Properties predicted by machine learning for real and hypothetical materials (not simulated directly).

ML-r²SCAN run on Na7O2At3 in #55 (remark: without LO-TO splitting) finished: highest zone-center phonon = 429 cm⁻¹
ML-r²SCAN run on Sr2TiO4 in #43 (remark: without LO-TO splitting) finished: highest zone-center phonon = 726 cm⁻¹
ML-HSE06+D3 run on CuGaGe2P4 in #121 (remark: without LO-TO splitting) finished: highest zone-center phonon = 427 cm⁻¹
ML-r²SCAN run on Sn3WO6 in C2/c (remark: without LO-TO splitting) finished: highest zone-center phonon = 883 cm⁻¹